Estimates, from a fitted model

Columns: ML-estimated band gap energy [eV]; ML-estimated Debye temperature [K]; ML-estimated thermal conductivity k [W/(cm K)]; ML-estimated melting point [K]; ML-estimated formation enthalpy [eV/atom]
SrSiSe0.7O2.3, 4.13, 343, 0.020, 1500, -2.97
La<sub>4</sub>Si<sub>3</sub>S<sub>6</sub>O<sub>6</sub>, 4.22, 337, 0.022, 1700, -2.74
NaLiSe<sub>0.3</sub>O<sub>0.7</sub>, 3.66, 474, 0.031, 1200, -1.64
MnH2Cl0.99Br0.01O2, 2.33, 332, 0.029, 720, -1.41
barium calcium antimonide (Ba<sub>0.75</sub>Ca<sub>1.25</sub>Sb), 0.60, 218, 0.013, 1700, -1.06
SrMgGe<sub>0.99</sub>Te<sub>0.01</sub>Se<sub>4</sub>, 2.36, 228, 0.010, 1200, -1.23
Ni(PO3)2, 5.00, 557, 0.058, 1300, -2.20
RbSrTb2Br9, 4.78, 139, 0.0047, 920, -2.21
ytterbium erbium tantalum sulfide (Yb<sub>0.95</sub>Er<sub>0.05</sub>TaS<sub>4</sub>), 1.74, 238, 0.018, 1600, -1.54
magnesium bismuth molybdenum oxide (MgBi<sub>2</sub>MoO<sub>7</sub>), 3.14, 293, 0.013, 1300, -1.91
KLiSc<sub>6</sub>Cu<sub>3</sub>S<sub>13</sub>, 1.67, 349, 0.022, 1600, -1.72
Cs<sub>3</sub>Nb<sub>2</sub>SbSe<sub>11</sub>, 1.39, 144, 0.0051, 960, -0.84
BaLi<sub>2</sub>SiSe<sub>4</sub>, 3.21, 232, 0.014, 1300, -1.43
Zn0.99Mg0.01As2, 1.08, 290, 0.041, 1000, -0.25
Li<sub>1.85</sub>Na<sub>0.15</sub>In<sub>2</sub>GeSe<sub>6</sub>, 2.36, 205, 0.015, 1000, -0.80
Cu<sub>3</sub>NbS<sub>3.27</sub>Se<sub>0.73</sub> (P-43m), 2.44, 284, 0.030, 1400, -0.69
lutetium vanadium bismuth oxide (LuV<sub>2</sub>BiO<sub>8</sub>) (I4<sub>1</sub>/amd), 2.68, 344, 0.029, 1600, -2.53
LiGa0.9In0.1Te2 (I-42d), 2.06, 190, 0.035, 940, -0.71
strontium silver oxide (Sr<sub>5</sub>AgO<sub>8</sub>), 1.84, 373, 0.018, 1700, -2.33
Ca<sub>2</sub>NiCl<sub>2</sub>O<sub>2</sub>, 2.96, 339, 0.036, 1500, -2.49
La<sub>4</sub>SeN<sub>2</sub>O<sub>2</sub>, 2.23, 271, 0.023, 1900, -2.64
Sr<sub>2</sub>La<sub>2</sub>HfAg<sub>2</sub>S<sub>8</sub>, 2.33, 264, 0.0078, 1600, -1.87
strontium zinc selenide (Sr<sub>5</sub>ZnSe<sub>6</sub>), 3.06, 241, 0.016, 1700, -2.04
MnSe0.57S0.43, 2.79, 229, 0.027, 1600, -0.89